Machine-learning estimates, not calculations

| Crystal | Symmetry | System | Method | Result |
|---|---|---|---|---|
| diamond cubic Si | Fd-3m | S on Si's site next to interstitial Cr | ML-predicted DFT-HSE06 | complex binding energy (positive = bound) for S_Si• + Crᵢ• -> (S_Si-Crᵢ)•• 0.43 eV |
| rutile GeO₂ | P4₂/mnm | Zn atom occupying a Ge lattice site neighboring an As atom occupying a Ge lattice site (ZnGe–AsGe) | surrogate DFT-HSE06 | complex binding energy (positive = bound) for n-type limit, EF = Ec 0.79 eV |
| CaF2 | Fm-3m | Al on Ca's site next to a vacancy of F | estimated DFT-HSE06 | complex binding energy (positive = bound) for neutral defects 1.26 eV |
| alpha-quartz O₂Si | - | interstitial O neighboring a Be atom occupying a Si lattice site (Oᵢ–Be_Si) | ML-estimated DFT-HSE06 | complex binding energy (positive = bound) for Be_Si′ + Oᵢ× -> (Be_Si-Oᵢ)′ 2.16 eV |
| diamond-cubic Ge | - | C interstitial neighboring a Bi substitutional (Cᵢ–Bi_Ge) | ML-DFT-HSE06 | complex binding energy (positive = bound) for Bi_Ge• + Cᵢ× -> (Bi_Ge-Cᵢ)• 0.36 eV |
| 4H-CSi | - | F atom occupying a C lattice site neighboring a Cd atom occupying a Si lattice site (FC–CdSi) | ML-predicted DFT-HSE06 | complex binding energy (positive = bound) for Cd_Si′′ + F_C• -> (Cd_Si-F_C)′ 2.75 eV |
| monoclinic O₂Zr | - | Mn interstitial neighboring a Be atom occupying a Zr lattice site (Mnᵢ–Be_Zr) | ML-estimated DFT-HSE06 | complex binding energy (positive = bound) for EF = Ev + Eg/2 2.42 eV |
| cubic O₃Sc₂ | - | N interstitial neighboring the H interstitial (Nᵢ–Hᵢ) | ML-predicted DFT-HSE06 | complex binding energy (positive = bound) for Hᵢ• + Nᵢ• -> (Hᵢ-Nᵢ)•• 0.09 eV |
| bixbyite In₂O₃ | Ia-3 | H interstitial neighboring a Cd atom occupying an In lattice site (Hᵢ–Cd_In) | ML-estimated DFT-HSE06 | complex binding energy (positive = bound) for Cd_In′ + Hᵢ• -> (Cd_In-Hᵢ)× 0.73 eV |
| wurtzite GaN | P63mc | Ge on Ga's site next to interstitial Cu | estimated DFT-HSE06 | complex binding energy (positive = bound) for p-type limit, EF = Ev -1.05 eV |
| w-AlN | - | Al vacancy defect neighboring a Fe atom occupying an Al lattice site (VAl–FeAl) | ML-estimated DFT-HSE06 | complex binding energy (positive = bound) for Fe_Al× + Vac_Al× -> (Fe_Al-Vac_Al)× 0.27 eV |
| cubic AlAs | - | H interstitial neighboring a Ti atom occupying an Al lattice site (Hᵢ–Ti_Al) | surrogate DFT-HSE06 | complex binding energy (positive = bound) for Ti_Al× + Hᵢ′ -> (Ti_Al-Hᵢ)′ 0.34 eV |